Estimates for ideal, clean interfaces

When the Pm3̄m TiIr₃(111)/P6₃/mmc Nb₂AlC(0001) interface is calculated with surrogate r²SCAN+rVV10, the work of interfacial separation is 5.94 J/m2.

We ran surrogate r²SCAN+rVV10 on Fm-3m Li3Sb(111) on R-3m RbTbS2(10-14) and found that its work of interfacial separation is 0.75 J/m2.

When Cmcm CrB(111) on P-62m SrP(10-10) is calculated with surrogate r²SCAN+rVV10 (remark: this method failed a lab check: work of separation), the work of interfacial separation is 2.17 J/m2.

We ran surrogate r²SCAN+rVV10 on the Pm3̄n Mo₃Ge(111)/P6₃/mmc Zr(0001) interface and found that its work of interfacial separation is 4.36 J/m2.

When the Fm3̄m VH₂(111)/Pm3̄n Nb₃Au(110) interface is calculated with surrogate r²SCAN+rVV10, the work of interfacial separation is 3.73 J/m2.

We ran surrogate r²SCAN+rVV10 on the P3̄1m Ta₂N(0001)/I4/mmm WSi₂(110) interface and found that its work of interfacial separation is 5.32 J/m2.

We ran surrogate r²SCAN+rVV10 on the Pnma NiGe(001)/P4₂/mnm MoO₂(100) interface and found that its work of interfacial separation is 1.31 J/m2.

When the I4/mmm MoSi₂(001)/Pm3̄m FeCo(110) interface is calculated with surrogate r²SCAN+rVV10, the work of interfacial separation is 4.4 J/m2.

When the Pm3̄m MgAg(100)/P2₁2₁2₁ Ag₂SiO₃(001) interface is calculated with surrogate r²SCAN+rVV10 (remark: this method failed a lab check: work of separation), the work of interfacial separation is 2.63 J/m2.

We ran surrogate r²SCAN+rVV10 on the I4₁/amd Zr₉S₂(001)/P4̄2₁c Pd₄S(001) interface and found that its work of interfacial separation is 5.13 J/m2.

When Pm-3m YZn(100) on Fm-3m CaS(100) is calculated with surrogate r²SCAN+rVV10 (remark: this method failed a lab check: work of separation), the work of interfacial separation is 0.95 J/m2.

When I-43d Cu15Si4(100) on Pm-3m LaPb3(100) is calculated with surrogate r²SCAN+rVV10, the work of interfacial separation is 2.05 J/m2.